Crystal; Symmetry; System; Theory; Remark; Result
Ba₂ZnGa₂; No. 12; neutral Vac_{Zn} center, Zn-rich; ML-r2SCAN meta-GGA; -; energy of formation 0.8 eV
(112̄2) YNb₃Se₆ surface; No. 193; -; ML-r2SCAN meta-GGA; -; surface energy γ 0.9 J m⁻²
AgSbP₂Te₆; No. 148; -; ML-r2SCAN meta-GGA; -; electronic dielectric constant 17
TiGe₂; No. 70; Vac_{Ge} migration, path: the easiest; ML-r2SCAN on a learned potential's paths; -; E_m 0.2 eV
Cu₂HgSiSe₂S₂; No. 5; -; ML-r2SCANh; -; electronic dielectric constant 8
BiTiO3; Pnma; O migration by the vacancy mechanism, charge: -2, path: the easiest; ML-r2SCAN+U on a learned potential's paths; -; E_m 0.6 eV
(101̄2) CaTi₂Fe₃Sb₆ surface; No. 143; -; ML-r2SCAN meta-GGA; -; surface energy γ 0.7 J m⁻²
SrFe₆Bi₃C₄O₂₁; No. 3; -; ML-r2SCAN+U; -; rigidity modulus 38 GPa
Si₀.₆₅₆₂₅Ge₀.₃₄₃₇₅/Si₀.₈₇₅Ge₀.₁₂₅ heterojunction, strained to Si₀.₂₅Ge₀.₇₅ (110); -; -; ML-HSE06 + spin-orbit coupling; this method failed a lab check; band offset CBM(Si₀.₈₇₅Ge₀.₁₂₅) − CBM(Si₀.₆₅₆₂₅Ge₀.₃₄₃₇₅) -0.1 eV
amorphous Si83Gd17 oxide; -; -; ML-r2SCAN meta-GGA; a learned potential made the glass; formation energy -3.0 eV/atom
Os₂SiGe₃; No. 160; -; ML-r2SCAN meta-GGA; -; rigidity modulus 56 GPa
Si₀.₈₄₃₇₅Ge₀.₁₅₆₂₅/Si₀.₆₂₅Ge₀.₃₇₅ heterojunction, strained to Si₀.₇₅Ge₀.₂₅ (001); -; -; ML-HSE06 + spin-orbit coupling; this method failed a lab check; band offset CBM(Si₀.₆₂₅Ge₀.₃₇₅) − CBM(Si₀.₈₄₃₇₅Ge₀.₁₅₆₂₅) 0.2 eV
TaGe₃; No. 148; -; ML-r2SCAN, quasi-harmonic to first order; -; r²SCAN orientation-averaged coefficient of linear thermal expansion at 300 K 9 ppm/K
beta-Gd₂Mo₃O₁₂; No. 113; -; ML-r2SCAN meta-GGA; -; estimated band-gap energy 4.0 eV
Pb(001)/CaWO₄(001) interface; -; -; ML-r2SCAN+rVV10 with HSE06 band edges; -; n-type SBH 1.0 eV
SiSeS; No. 65; Ba_{Si} center; ML-DD-RSH-CAM; further charges may be stable; (0/1−) charge transition level above the VBM 1.5 eV
ZrO₂(110) (Fm3̄m) with a MgCN₂(011̄2) (R3̄m) overlayer; -; -; ML-r2SCAN+rVV10 with HSE06 band edges; -; band offset VBM(MgCN₂) − VBM(ZrO₂) 0.7 eV
Fe3Ga on SiGe(110); -; -; ML-r2SCAN with HSE06 band edges; this method failed a lab check; n-type SBH 0.6 eV
(110) Ag₂HgGeS₂Se₂ surface; No. 5; from the bulk band edges; ML-r2SCAN+rVV10; -; ionization energy 5.6 eV
TiSi₂(010) (Cmcm) contact to GeO₂(101̄0) (P3₁21); -; -; ML-r2SCAN+rVV10 with HSE06 band edges; this method failed a lab check; n-type SBH 0.9 eV
amorphous Cu39La23Ca21Ti17 oxide; -; -; ML-r2SCAN+rVV10; a learned potential made the glass; mass density 5.0 g cm⁻³
(101) Zr₂Pd₃ surface; No. 43; -; an ML model of the study of adsorption in HSE06+D4 (starting from r2SCAN's structures); -; F* adsorption energy ΔE_ads (hybrid DFT, HSE06+D4) -2.6 eV
MoTe₂(0001) (P6₃/mmc) with a Pb₂O₃(100) (P2₁/c) overlayer; -; -; ML-r2SCAN+rVV10 with HSE06 band edges; -; band offset VBM(Pb₂O₃) − VBM(MoTe₂) -0.8 eV
(101) EuMgGe surface; No. 62; -; ML-r2SCAN meta-GGA; -; electron work function 2.5 eV
(101̄3) Hf₃Sb surface; No. 190; -; ML-r2SCAN+rVV10; -; surface energy γ 1.9 J m⁻²
Ni2Ge on Si(111); -; -; ML-r2SCAN meta-GGA; -; interface energy 0.1 J m⁻²
Mg₂₆Hg₉SnTe₃₆; No. 115; -; ML-HSEsol; -; estimated band-gap energy 0.9 eV
Ir₃Si₄(100) (Pnma)/NbGa₃(001) (I4/mmm) junction; -; -; ML-r2SCAN+rVV10; this method failed a lab check; interface separation energy 3.1 J m⁻²
Sr₄InO₅; No. 79; -; ML-r2SCAN+rVV10; -; rigidity modulus 50 GPa
WO₃(001) (P4/nmm) with a Ba₃V₂O₈(0001) (R3̄m) overlayer; -; -; ML-r2SCAN+rVV10 with HSE06 band edges; -; band offset VBM(Ba₃V₂O₈) − VBM(WO₃) 1.5 eV
Cs₂GeS₃; No. 36; -; ML-r2SCAN meta-GGA; -; r2SCAN electronic dielectric constant 3.6
YPtSi2; Immm; (103) surface; ML-r2SCAN meta-GGA; -; electron work function 4.0 eV